Neural-network predictions for possibly hypothetical materials (not calculations)

ML-r2SCAN run on Pb₃AgTm₂ (Pm3̄m), (110)-oriented surface finished: work function = 3.85 eV
ML-r2SCAN run on Al₄Cu₉Ba (R3̄m), (0001)-oriented surface finished: work function = 2.33 eV